Machine-learning estimates, not calculations

formula & theory & remark & work of separation [J m⁻²] \\
\hline
film of cubic Ir(111) on cubic FeNi$_3$(110) & ML-predicted r2SCAN+rVV10 & - & 4.7 \\
film of hexagonal LaGa$_2$(0001) on hexagonal TaSi$_2$(0001) & ML-predicted r2SCAN+rVV10 & - & 2.9 \\
I-42d CuPN2(110) on P63mc ZnS(10-10) & ML-predicted r2SCAN+rVV10 & - & 0.8 \\
film of orthorhombic V$_3$B$_4$(112) on tetragonal Ti$_2$N(110) & ML-predicted r2SCAN+rVV10 & - & 4.6 \\
film of cubic Mo$_3$Si(111) on rhombohedral Ga$_3$PO$_7$(11-20) & ML-predicted r2SCAN+rVV10 & this method failed a lab check: work of separation & 3.1 \\
film of hexagonal TiSe(10-10) on L12 TmIn$_3$(110) & ML-predicted r2SCAN+rVV10 & - & 1.4 \\
film of trigonal Ag$_2$F(01-11) on t-ZrO$_2$(101) & ML-predicted r2SCAN+rVV10 & this method failed a lab check: work of separation & 1.4 \\
film of hexagonal close-packed Os(0001) on cubic Si(111) & ML-predicted r2SCAN+rVV10 & this method failed a lab check: work of separation & 4.1 \\
film of cubic Nb$_3$Sn(111) on CuAu-type NbIr(100) & ML-predicted r2SCAN+rVV10 & - & 5.1 \\
film of tetragonal TlAlF$_4$(001) on SiO$_2$(001) (P4$_1$2$_1$2) & ML-predicted r2SCAN+rVV10 & - & 0.9 \\
R-3 Pd20Te7(01-12) on P4/mmm CuAu(001) & ML-predicted r2SCAN+rVV10 & - & 2.9 \\
film of CrB-type NiB(010) on cubic YPt$_3$(100) & ML-predicted r2SCAN+rVV10 & - & 4.5 \\
film of chalcopyrite-type ZnSnSb$_2$(110) on cubic GaN(110) & ML-predicted r2SCAN+rVV10 & - & 1.1 \\
Fm-3m ZrC(100) on Fm-3m KF(100) & ML-predicted r2SCAN+rVV10 & this method failed a lab check: work of separation & 0.4 \\
film of monoclinic Ni$_3$Sn$_4$(001) on rhombohedral CuAlO$_2$(01-12) & ML-predicted r2SCAN+rVV10 & this method failed a lab check: work of separation & 0.9 \\
film of trigonal Sb$_2$Te(0001) on cubic Pd$_3$Sn(111) & ML-predicted r2SCAN+rVV10 & - & 1.3 \\
film of cubic Laves phase YRh$_2$(111) on ilmenite-type CaSnO$_3$(01-12) & ML-predicted r2SCAN+rVV10 & this method failed a lab check: work of separation & 2.1 \\
film of cubic ZnTe(110) on cubic pyrochlore Ca$_2$Nb$_2$O$_7$(110) & ML-predicted r2SCAN+rVV10 & - & 0.3 \\
Fm-3m GeTe(110) on P21 Te2O5(001) & ML-predicted r2SCAN+rVV10 & - & 0.6 \\
Nb(110) in contact with FeB-type HfSi(111) & ML-predicted r2SCAN+rVV10 & this method has passed no lab check, and failed one on pairs that react & 3.6 \\
film of tetragonal Ti$_5$Se$_4$(100) on trigonal Co$_2$AlSi$_2$(0001) & ML-predicted r2SCAN+rVV10 & - & 1.2 \\
film of trigonal PtS$_2$(0001) on hexagonal Ba$_4$Ta$_2$O$_9$(0001) & ML-predicted r2SCAN+rVV10 & - & 0.3 \\
film of hexagonal Cd(0001) on cubic PtAl(100) & ML-predicted r2SCAN+rVV10 & - & 1.7 \\
film of D0a Cu$_3$Al(021) on orthorhombic TaNi$_3$(001) & ML-predicted r2SCAN+rVV10 & - & 4.4 \\